Estimates from a network trained on simulations for possibly hypothetical materials:

compound; symmetry; system; functional; remark; result
NaVWO6; Cc; -; ML-r²SCAN; -; effective mass of holes 4.2 m0
Ti2Ni2Mg; P4/mbm; -; ML-r²SCAN; -; E_form -0.32 eV atom⁻¹
ReNiGe2; Cmcm; -; ML-r²SCAN; -; estimated electronic band gap 0.00 eV
VN; P-31m; (0001) surface; ML-r2SCAN+rVV10; -; work function Φ 4.98 eV
Al3Sc (111)–SrO (110) interface; -; -; ML-r2SCAN+rVV10; this method failed a lab check; ideal work of separation 1.54 J/m2
amorphous Sc57Li26P17 oxide; -; -; ML-r2SCAN+rVV10; a learned potential made the glass; mass per unit volume 3.32 g/cc
Im-3m Na(110) on P-3m1 AgScSe2(10-12); -; -; ML-r2SCAN+rVV10; this method failed a lab check; ideal work of separation 0.91 J/m2
Ra5Sb2O10; Cmc2_1; -; ML-r2SCANh; -; E_form -2.37 eV atom⁻¹
lithium borocarbide (LiBC); P6_3/mmc; (0001) face; ML-r2SCAN+rVV10; -; surface energy 1.34 J/m2
gold (Au); -; dilute Mn impurity; ML-r²SCAN; -; ΔH_sol (elemental solute reference) -0.88 eV
Ca (111)–CaZrO3 (001) interface; -; -; ML-r2SCAN+rVV10; this method failed a lab check; ideal work of separation 1.21 J/m2
titanium (Ti); P6/mmm; dilute Ru impurity; ML-r²SCAN; -; ΔH_sol (elemental solute reference) -0.37 eV
K3Co2NbN4; P-1; -; ML-r²SCAN; -; shear modulus 16.5 GPa
AmYO3; Ibca; O migration by the vacancy mechanism, charge: -2, path: the easiest; ML-HSE06 on a learned potential's paths; -; diffusion barrier 0.77 eV
a-Si–Al–O–N (28.6 at.% Si, 7.1 at.% Al, 57.2 at.% O and 7.1 at.% N); -; -; ML-r²SCAN; a learned potential made the glass; formation energy -2.69 eV atom⁻¹
Ge in Co at 900 K; -; -; ML-r²SCAN; -; free energy of solute segregation to grain boundaries -0.32 eV